crystal  space group  case  method  remark  result
amorphous Ga0.42Ge0.15Se0.08S0.35  -  -  ML-r2SCAN+D3  a learned potential made the glass  formation energy -0.49 eV/atom
GaP0.75Sb0.25/AlP on AlAs0.75P0.25(001)  -  -  ML-HSE06+SOC  this method failed a lab check  hole barrier from the first layer into the second 1.03 eV
Cu4Rh4Nb  I4/mmm, no. 139  -  ML-r²SCAN  -  shear modulus 78 GPa
Be3Ir/amorphous HfO2 gate stack  -  -  ML-r²SCAN  a learned potential made the glass  unrelaxed work of separation 3.65 J/m²
Nd3O2  P-3m1, no. 164  (10-12)-oriented surface  ML-r²SCAN  -  surface energy 0.79 J/m²
Bi(0001) in contact with LaAlO3(10−14) (rhombohedral perovskite structure)  -  -  ML-r2SCAN+rVV10 with HSE06 band edges  -  electron barrier 1.84 eV
AgAlO2  Pna21  Se on O's site  ML-HSE  further charges may be stable  transition level above valence band (+1/0) 0.49 eV
Ag2Co7Fe7  Pbcn, no. 60  (010)-oriented surface  an ML model of the study of adsorption in HSE06 (starting from r2SCAN's structures)  -  adsorption energy of H by HSE06 -0.51 eV
AlInTe3  Cc, no. 9  substitutional platinum on the indium site, in the growth regime where the defect forms most readily  ML-r2SCAN+rVV10 with HSE06 band edges  further charges may be stable  formation energy with Fermi level in mid gap 1.82 eV
Cd(0001) in contact with Nb2C(01−11) (anti-CdI2 structure)  -  -  ML-r2SCAN+rVV10  this method failed a lab check  work of separation 2.10 J/m²
BeF2(10-10) on a Cu(110) substrate, fit 4  -  -  ML-r2SCAN+rVV10  this method failed a lab check  work of separation 0.95 J/m²
amorphous ErPrO3 on Si  -  -  ML-r2SCAN with hybrid band edges  a learned potential made the glass; this method failed a lab check; 4f levels left out  electron barrier 1.63 eV
tetrapotassium orthosilicate  P21/c, no. 14  -  ML-HSE  -  electronic permittivity 2.38
GaV6Be2Ta6C4  P-4m2, no. 115  -  ML-r2SCAN, quasi-harmonic to first order  -  mean linear thermal expansion at 300 K by r2SCAN 5.7 10⁻⁶/K
PbGaO2  P-6m2, no. 187  -  ML-r²SCAN  -  estimated band gap 0.00 eV
MnNiS3  R-3, no. 148  temperature: 300 K  ML-r2SCAN+U  -  isotopically pure lattice thermal conductivity 10.2 W/(m K)